Estimates, from a fitted model

# ML-estimated melting point [K]; ML-estimated highest optical mode frequency [cm^-1]; ML-estimated volume modulus [GPa]; ML-estimated θ_D [K]
K₂.₉Na₀.₁GdF₆ | 1198 450 37 290
Tl₂GeAs₂Se₆ | 643 280 23 150
Gd₂₆Ge₉Ru₈ | 1421 200 64 205
WCa₂O₅ | 1910 890 110 435
In₉Mn₈Nd₂₆ | 1134 180 49 186
CaMgCl₃.₉Br₀.₁ (Cmc2₁, #36) | 884 340 26 261
Ce5Si3 | 1601 280 51 222
Hf0.1Nb0.9 | 2483 210 160 243